ML-r2SCAN gives amorphous SiTiMgBON (16.3 at.% Si, 10.8 at.% Ti, 4.7 at.% Mg, 4.3 at.% B, 60.7 at.% O and 3.2 at.% N) (remark: a learned potential made the glass) a static dielectric constant of 8.

ML-r2SCAN predicts that amorphous Nb56La44 oxide (remark: a learned potential made the glass) has a static dielectric constant of 23.

ML-r2SCAN gives glassy (SiO2)0.844(Ga2O3)0.156 (remark: a learned potential made the glass) a static dielectric constant of 5.0.

ML-r2SCAN predicts that amorphous Si65Mo35 oxynitride with 64% N (remark: a learned potential made the glass) has a static dielectric constant of 12.

ML-r2SCAN gives glassy Ga2O3–B2O3 (65 mol% Ga2O3, 35 mol% B2O3) (remark: a learned potential made the glass) a static dielectric constant of 9.

ML-r2SCAN predicts that glassy (ZnO)0.844(B2O3)0.156 (remark: a learned potential made the glass) has a static dielectric constant of 10.

ML-r2SCAN predicts that amorphous Si48Zr27B25 oxide (remark: a learned potential made the glass) has a static dielectric constant of 6.7.

ML-r2SCAN gives glassy Si0.81Sr0.19O0.72N0.72 (remark: a learned potential made the glass) a static dielectric constant of 8.

ML-r2SCAN gives amorphous Si84Ti12Zr4 oxide (remark: a learned potential made the glass) a static dielectric constant of 4.7.

ML-r2SCAN gives glassy (TiO2)0.512(La2O3)0.25(GeO2)0.237 (remark: a learned potential made the glass) a static dielectric constant of 21.

ML-r2SCAN gives glassy H40C36Si24 (2.086 g/cc) (remark: a learned potential made the glass) a static dielectric constant of 6.5.

ML-r2SCAN gives glassy La0.89Mg0.07B0.04O0.05N0.94 (remark: a learned potential made the glass) a static dielectric constant of 27.

ML-r2SCAN predicts that glassy Al8Ge42Sb33Se17 (at.%) (remark: a learned potential made the glass) has a static dielectric constant of 27.

ML-r2SCAN gives glassy (ZrO2)0.824(Al2O3)0.176 (remark: a learned potential made the glass) a static dielectric constant of 20.

ML-r2SCAN gives glassy Co51Sb18Te27S4 (at.%) (remark: a learned potential made the glass) a static dielectric constant of 22.

ML-r2SCAN gives glassy ZnO–In2O3–SnO2 (77.5 mol% ZnO, 15.6 mol% In2O3, 6.9 mol% SnO2) (remark: a learned potential made the glass) a static dielectric constant of 14.